Learned estimates of DFT results (not first-principles results)

At the ML-HSE06 level, a chlorine monovacancy (V_Cl) in praseodymium oxychloride in P4/nmm, tetragonal (remark: further charges may be stable; 4f levels left out) shows a transition level below conduction band (+1/0) of 1.24 eV. According to ML-r²SCAN with HSE06 band edges, interstitial H in CeO2 in Fm-3m (remark: further charges may be stable) has a transition level below conduction band (+1/0) of 0.59 eV. According to ML-DD-RSH-CAM, an iron-on-gallium substitution (Fe_Ga) in CdGa4As4Se in R3m, rhombohedral (remark: further charges may be stable) has a transition level below conduction band (+1/0) of 1.37 eV. According to ML-DD-RSH-CAM, an iodine-on-selenium substitution (I_Se) in indium monoselenide in R3m, rhombohedral (remark: further charges may be stable) has a transition level below conduction band (+1/0) of 0.04 eV. According to ML-DD-RSH-CAM, an aluminum-on-zinc substitution (Al_Zn) in CdZn4Te4Se in Imm2, orthorhombic (remark: further charges may be stable) has a transition level below conduction band (+1/0) of 0.08 eV. At the ML-DD-RSH-CAM level, an aluminum-on-tin substitution (Al_Sn) in Ba4Sn3O10 in I4/mmm, tetragonal (remark: further charges may be stable) shows a transition level below conduction band (+1/0) of 2.77 eV. At the ML-r²SCAN+rVV10 with HSE06 band edges level, a bromine-on-sulfur substitution (Br_S) in barium orthothiophosphate in P2_1/c, monoclinic (remark: further charges may be stable) shows a transition level below conduction band (+1/0) of 1.44 eV. According to ML-HSE06, La on Ba's site in BaZnO2 in P3121 (remark: further charges may be stable) has a transition level below conduction band (+1/0) of 0.01 eV.